ML-r2SCAN+rVV10 gives C$_{17}$H$_{19}$MnI$_{2}$O in C2/m, #12 an E$_{coh}$ per atom of 4.7 eV/atom. ML-r²SCAN predicts that Ta$_{4}$PdB in P4/mcc, #124 has an elastic stiffness C44 of 122 GPa. ML-r2SCAN+rVV10 predicts that Y$_{2}$MnFeAs$_{6}$Pd$_{10}$ in R3m, #160 has a heat of formation with spin-orbit effects included of -0.6 eV/atom. ML-r²SCAN predicts that ZrNV in Imma, #74 has a largest intraband plasma frequency of 3.7 eV. ML-r2SCAN+rVV10 gives Y$_{6}$CoSn$_{5}$ in C2/m, #12 an elastic stiffness C33 of 118 GPa. ML-r²SCAN gives GeSb$_{2}$Se$_{7}$ in R$\bar{3}$m, #166 a phonon free energy F$_{ph}$(298 K) of -44 meV atom⁻¹. ML-r²SCAN predicts that Fe$_{4}$ZnAsC$_{2}$ in P$\bar{6}$m2, #187 has an elastic stiffness C13 of 95 GPa. ML-r2SCAN+rVV10 shifted to the HSE06 gap predicts that Ag$_{3}$Na$_{3}$CdCl$_{8}$ in R$\bar{3}$m, #166 has a threshold energy for direct absorption of 1 per micrometer of 4.9 eV. ML-r²SCAN gives Y$_{7}$CdGa$_{16}$ in P6/mmm, #191 an ε$_{2}$ at 1.5 eV excluding the intraband (Drude) term of 30. ML-r2SCAN + SOC gives YNaTeSe in P2$_{1}$, #4 a valence-band linear Rashba/Dresselhaus spin-splitting coefficient of 0.112 eV Å. ML-r2SCAN with HSE06 band edges predicts that a $\mathrm{Ru_{B}}$ center in Ba$_{2}$Ca(BO$_{3}$)$_{2}$ in C2/m, #12 (in the growth that favours it most) (remark: further charges may be stable) has an E$_{form}$ at the VBM (q = +1) of -0.7 eV. ML-r2SCAN+rVV10 with HSE06 band edges predicts that Cs$_{2}$TeBr$_{6}$(100) [Fm$\bar{3}$m]/CdS(10$\bar{1}$0) [P6$_{3}$mc] has a conduction band step from CdS to Cs$_{2}$TeBr$_{6}$ of 0.0 eV.